Rough figures, taken from calculations and perturbed at random

When the complex formed by aluminum-site silicon and an aluminum-site vacancy in B3 aluminum arsenide is calculated with approximate hybrid DFT (HSE06) (remark: Si_Al–v_Al can rearrange into a lower defect; v_Al can rearrange into a lower defect), the binding energy (positive if they attract) (Si_Al(+1) + v_Al(-3) → Si_Al–v_Al(-2)) is 1.27 eV.
When the complex formed by an arsenic-on-gallium antisite and gallium-site copper in cubic gallium arsenide is calculated with approximate hybrid DFT (HSE06), the binding energy (positive if they attract) (As_Ga(+2) + Cu_Ga(-1) → As_Ga–Cu_Ga(+1)) is 0.64 eV.
When the complex formed by oxygen-site chlorine and an aluminum-site vacancy in α-alumina is calculated with approximate hybrid DFT (HSE06) (remark: Cl_O–v_Al(+3) can rearrange into a lower defect; Cl_O–v_Al(+2) can rearrange into a lower defect; Cl_O–v_Al can rearrange into a lower defect), the transition level above valence band (+3/+2) is 0.6 eV.
When the complex formed by gallium-site cadmium and gallium-site magnesium in zincblende gallium phosphide (space group F-43m) is calculated with approximate hybrid DFT (HSE06), the binding energy (positive if they attract) (between neutral defects) is 0.4 eV.
When C on N's site next to Ga on Al's site in wurtzite AlN (space group P63mc) is calculated with approximate hybrid DFT (HSE06), the binding energy (positive if they attract) (Fermi level at the conduction band's bottom) is 0.54 eV.
We ran approximate hybrid DFT (HSE06) on the complex formed by oxygen-site carbon and gallium-site indium in beta-gallium oxide (space group C2/m) (remark: the host may rearrange around C_O–In_Ga(+2)) and found that its transition level above valence band (+3/+2) is 2.27 eV.
When the complex formed by oxygen-site nitrogen and an oxygen-site vacancy in monoclinic hafnium oxide is calculated with approximate hybrid DFT (HSE06) (remark: the host may rearrange around N_O–v_O(+7); N_O–v_O(+7) may not be converged; N_O–v_O(+6) may not be converged), the transition level below conduction band (+7/+6) is 5.22 eV.
When Cu migration by the vacancy mechanism in Ta (space group Im-3m) (bcc, on Ta's site, paired with a vacancy of Ta) is calculated with approximate DFT (r2SCAN), the migration barrier (in all three dimensions) is 1.3 eV.